Estimates, from a fitted model

Working with CdClF? Remember its ML-estimated refractive index is 1.9. Working with Bi2Te2W2O13 (P-1)? Remember its ML-estimated refractive index is 2.4.